Rough figures, taken from calculations and perturbed at random

B replacing Si adjacent to a C antisite on the Si site in 3C-SiC (No. 216) was studied in approximate HSE, where its binding energy (positive if they attract) (B_Si(0) + C_Si(0) → B_Si–C_Si(0)) equals -0.01 eV.
Within approximate HSE, substitutional Au adjacent to a H interstitial in Si is found to have a binding energy (positive if they attract) (between neutral defects) of 1.55 eV.
A vacancy of Ga next to interstitial Li in zinc-blende GaAs (F-43m) was studied in approximate HSE (remark: the atom fills the vacancy; v_Ga can rearrange into a lower defect), where its binding energy (positive if they attract) (v_Ga(-3) + Li_i(+1) → v_Ga–Li_i(-2)) equals 2.56 eV.
Within approximate HSE, F replacing O adjacent to a H interstitial in sinoite (Si₂N₂O) (remark: the host may rearrange around F_O–H_i(0)) is found to have a binding energy (positive if they attract) (F_O(+1) + H_i(-1) → F_O–H_i(0)) of 2.8 eV.
N on Se's site next to Ta on W's site in 2H-WSe2 (P63/mmc) was studied in approximate HSE, where its binding energy (positive if they attract) (N_Se(0) + Ta_W(-1) + h⁺ → N_Se–Ta_W(0)) equals 0.26 eV.
Within approximate HSE, F on N's site next to interstitial H in wurtzite GaN (P63mc) is found to have a binding energy (positive if they attract) (F_N(0) + H_i(+1) → F_N–H_i(+1)) of 2.68 eV.
S replacing As adjacent to an In vacancy in CuAu-I ordered In₀.₅Ga₀.₅As (No. 115) (chemically ordered alloy) was studied in approximate HSE (remark: v_In can rearrange into a lower defect), where its binding energy (positive if they attract) (S_As(+1) + v_In(-2) → S_As–v_In(-1)) equals 1.14 eV.
Within approximate HSE, substitutional Al adjacent to substitutional Ga in Ge is found to have a binding energy (positive if they attract) (Al_Ge(-1) + Ga_Ge(-1) → Al_Ge–Ga_Ge(-2)) of -1.05 eV.
C replacing N adjacent to Mg replacing Al in Al1 N1 was studied in approximate HSE, where its binding energy (positive if they attract) (C_N(+1) + Mg_Al(-1) → C_N–Mg_Al(0)) equals 1.15 eV.
Within approximate HSE, Ca on Zr's site next to La on Zr's site in monoclinic ZrO2 (P21/c) (remark: the host may rearrange around Ca_Zr–La_Zr(0); the host may rearrange around Ca_Zr(0)) is found to have a binding energy (positive if they attract) (Ca_Zr(0) + La_Zr(0) → Ca_Zr–La_Zr(0)) of 0.86 eV.
Within approximate HSE, P on Ge's site next to P on Si's site in zinc-blende SiGe (F-43m) (an ordered alloy) (remark: P_Ge–P_Si can rearrange into a lower defect; P_Si(+1) can rearrange into a lower defect) is found to have a binding energy (positive if they attract) (between neutral defects) of -0.17 eV.
Within approximate HSE, Y replacing Al adjacent to a H interstitial in sapphire (Al₂O₃) is found to have a binding energy (positive if they attract) (Fermi level at mid-gap) of 0.31 eV.
A H interstitial adjacent to a H interstitial in ordered Hf₀.₅Zr₀.₅O₂ (No. 7) (chemically ordered alloy) was studied in approximate HSE, where its binding energy (positive if they attract) (H_i(+1) + H_i(+1) → H_i–H_i(+2)) equals -0.1 eV.
Within approximate HSE, a F vacancy adjacent to a H interstitial in Ca1 F2 (No. 225) (remark: the atom fills the vacancy) is found to have a binding energy (positive if they attract) (v_F(+1) + H_i(-1) → v_F–H_i(0)) of 2.15 eV.
F replacing O adjacent to a Si antisite on the Hf site in hafnon (HfSiO₄) was studied in approximate HSE (remark: F_O–Si_Hf(-5) can rearrange into a lower defect; some electrons of F_O–Si_Hf(-5) may be the host's own; F_O–Si_Hf(-5) may not be converged; the host may rearrange around F_O(-1)), where its binding energy (positive if they attract) (F_O(-1) + Si_Hf(-2) + 2 e⁻ → F_O–Si_Hf(-5)) equals 0.03 eV.
O on N's site next to P on Si's site in beta-Si3N4 (P63/m) was studied in approximate HSE, where its binding energy (positive if they attract) (Fermi level at mid-gap) equals 0.97 eV.
Sn replacing Hf adjacent to Ta replacing Hf in monoclinic HfO₂ was studied in approximate HSE, where its binding energy (positive if they attract) (between neutral defects) equals -0.28 eV.
Ga on Si's site next to Ga on Si's site in alpha-quartz SiO2 (P3221) was studied in approximate HSE, where its binding energy (positive if they attract) (Ga_Si(0) + Ga_Si(0) → Ga_Si–Ga_Si(0)) equals 0.96 eV.
Within approximate HSE, Hf replacing Ga adjacent to Zr replacing Ga in monoclinic Ga₂O₃ is found to have a binding energy (positive if they attract) (Fermi level at the host's own trapped hole's level) of -0.21 eV.
Within approximate HSE, a vacancy of Ge next to interstitial H in α-quartz GeO2 (P3121) (remark: v_Ge–H_i can rearrange into a lower defect; v_Ge can rearrange into a lower defect) is found to have a binding energy (positive if they attract) (v_Ge(-1) + H_i(+1) → v_Ge–H_i(0)) of 2.9 eV.
Within approximate HSE, Cl replacing O adjacent to Zn replacing Cu in cuprite (Cu₂O) (remark: the host may rearrange around Cl_O(-1)) is found to have a binding energy (positive if they attract) (Cl_O(-1) + Zn_Cu(+1) → Cl_O–Zn_Cu(0)) of 0.89 eV.
Substitutional Si adjacent to substitutional Si in C (No. 227) was studied in approximate HSE, where its binding energy (positive if they attract) (Si_C(0) + Si_C(0) + h⁺ → Si_C–Si_C(+1)) equals -2.29 eV.
Within approximate HSE, Ca replacing La adjacent to Ca replacing La in rhombohedral perovskite LaAlO₃ is found to have a binding energy (positive if they attract) (between neutral defects) of -0.15 eV.
La replacing Sr adjacent to Mg replacing Ti in tetragonal SrTiO₃ was studied in approximate HSE (remark: sensitive to the host's soft mode; the perfect host can distort, which the reference lacks), where its binding energy (positive if they attract) (La_Sr(+1) + Mg_Ti(-2) → La_Sr–Mg_Ti(-1)) equals 0.09 eV.